# Properties predicted by machine learning for materials that may not exist

- Mg2VN3 (#36), at 300 K: ML-DFT (r2SCAN) lattice thermal conductivity κ_l in the absence of isotopic disorder 36 W/m·K
- amorphous Si55Ca25Zr11B9 oxide: ML-r2SCAN+rVV10 (remark: a learned potential made the glass) Young's modulus E 68 GPa
- Ca8La8N11 (#136): ML-DFT (r2SCAN) average linear thermal expansivity at T = 300 K 9.1 ×10⁻⁶ K⁻¹
- SrNiRuGa2 (#119): ML-DFT (r2SCAN) plasma energy 2.15 eV
- SrCaIrSi (R3m): ML-r2SCAN+rVV10 plasma energy 4.09 eV
- Fe4CuAl (#63): ML-DFT (r2SCAN) predicted electronic band gap 0.00 eV
- K2HfCrH2N2 (#194): ML-DFT (r2SCAN) bulk modulus B 64 GPa
- Ag2Mg2SiO5 (Cc): ML-DFT (r2SCAN) electronic part of the relative permittivity at the r²SCAN level 3.61
- Rh6Ga (P63/m): ML-DFT (r2SCAN) predicted electronic band gap 0.00 eV
- NiMn (#123), Mn–Ni exchange defect, charge: 0: ML-DFT (r2SCAN) energy cost of swapping two nearby atoms 1.23 eV
- amorphous Ni81Hf16Ca3: ML-DFT (r2SCAN) (remark: a learned potential made the glass) ΔE_f -0.18 eV per atom
- Rb2AlPu3O12 (R-3m): ML-DFT (r2SCAN) conduction-band effective mass 4.4 m_e